Estimates, from a fitted model

Columns: ML-estimated band gap energy [eV]; ML-estimated mean atomic volume [Å³]; ML-estimated static dielectric constant ε_s; ML-estimated formation enthalpy [eV per atom]; ML-estimated thermal conductivity [W/(m K)]
CuVN₁.₆O₀.₄ 0.87 10.85 18 -0.72 4.37
Ga(BrO3)3 4.85 14.77 7.7 -0.33 1.94
SrNd₂Sc₂O₇ 5.32 13.63 24 -3.77 2.19
SrCr₄O₁₃ 1.74 15.17 7.1 -1.84 1.92
Cs₄PtO₄ 1.65 24.5 9 -1.31 0.85
K₂FeSi₃Se₈ 2.06 27.1 9 -0.83 1.00
Gd₂ErS₄Cl 2.37 22.1 18 -2.37 1.15
K₀.₈Rb₀.₂Ce₂AgSe₄ 1.62 28.2 13 -1.73 0.94
EuScS3 (Cmcm) 1.35 21.4 18 -2.19 1.99
Hg3PSe4Br 2.25 27.1 19 -0.29 0.395
Be₃Te₄Cl 1.71 24.2 10 -0.55 3.35
K₂SnI₁.₇₇Br₄.₂₃ 2.01 36.2 9 -1.25 0.493
NaYTe₃O₈ (R-3) 3.82 15.91 15 -1.84 1.33
Tl₀.₃K₀.₇SbSe₂ 1.38 30.4 29 -0.60 0.60
Li₆Be₄C₆O₁₉ 7.13 9.63 5.3 -2.17 3.05
Na1.8Li0.2Ti3O7 3.44 12.14 20 -3.02 2.54
Na₃CsPr₂Te₅ 1.72 36.1 12 -1.40 0.68
Cu₀.₈₅Ag₀.₁₅PS₃ 2.07 21.1 9 -0.33 1.22
FeAlO₂F₄ 2.45 11.47 6.9 -2.55 4.31
Ag₀.₉K₀.₁FeMo₂O₈ 1.96 14.18 12 -1.72 1.70
V₆Cu₁₁S₂₆ (P-1) 1.00 20.0 9 -0.59 3.11
CsTi₁.₀₉W₀.₉₁O₆ 3.17 15.31 26 -2.66 1.68
Ba₃MnRuO₇ 0.93 14.81 18 -2.46 1.50
Ga₀.₂₁TeSn₀.₇₉ 0.28 30.8 79 -0.33 1.29